Machine-learning estimates, not calculations

1. Pm-3m TbZn(100) on Cmc21 MoP2(010): surrogate r2SCAN+rVV10 work of separation (WoS) 3.2 J m-2
2. P63mc GaN(10-10) on I4/mmm OsAl2(001): surrogate r2SCAN+rVV10 work of separation (WoS) 2.7 J m-2
3. P-3m1 PtTe2(0001) on Pm-3m BaMoO3(100): surrogate r2SCAN+rVV10 work of separation (WoS) 0.9 J m-2
4. Pt(111) on Mo-ended Mo3Si(110) (A15 structure): surrogate r2SCAN+rVV10 (remark: this method has passed no lab check, and failed one on pairs that react) interfacial cleavage energy 5 J m-2
5. LiCl(100) (Fm3̄m) with a Pd₃S(001) (Cmcm) overlayer: surrogate r2SCAN+rVV10 (remark: this method failed a lab check: work of separation) work of separation (WoS) 0.7 J m-2
6. Co₂MnSi(110) (Fm3̄m) with a Ti₂Se(110) (Pnnm) overlayer: surrogate r2SCAN+rVV10 work of separation (WoS) 3.3 J m-2
7. RuAl(110) (Pm3̄m) with a Fe(110) (Im3̄m) overlayer: surrogate r2SCAN+rVV10 work of separation (WoS) 4.3 J m-2
8. MnS(100) (Fm3̄m) with a Pd₃Te₂(010) (Cmcm) overlayer: surrogate r2SCAN+rVV10 (remark: this method failed a lab check: work of separation) work of separation (WoS) 1 J m-2